Formula  Space group  System  Method  Remark  Result
W3Sn/a-HfO2 stack  -  -  ML-DFT-r2SCAN  a learned potential made the glass; this method failed a lab check  metal gate effective work function 4.24 eV
tetragonal SrGe7P10  P4/n  interstitial hydrogen atom  ML-r²SCAN with HSE06 band edges  further charges may be stable  (+/0) thermodynamic transition level above the valence band edge 1.24 eV
fcc Ag  -  indium dissolved at low concentration  ML-DFT-r2SCAN  -  solution enthalpy referenced to the pure solute element -0.28 eV
a-Mo2Si3  -  -  ML-DFT-r2SCAN  a learned potential made the glass  energy of formation ΔE_f -0.11 eV atom⁻¹
amorphous Ni69Si16B15 oxynitride with 50% N  -  -  ML-r²SCAN+rVV10  a learned potential made the glass  volumetric mass density 4.45 g cm⁻³
VPt2/boron phosphide (001)  -  -  ML-r²SCAN with HSE06 band edges  this method failed a lab check  n-type Schottky barrier 1.27 eV
orthorhombic Li4CeO4  Cmcm  -  ML-DFT-r2SCAN  -  valence-band hole effective mass 2.41 m_e
a-Si35.1Mg2.2O43.3N19.4  -  -  ML-DFT-r2SCAN  a learned potential made the glass  zero-frequency dielectric constant 5.54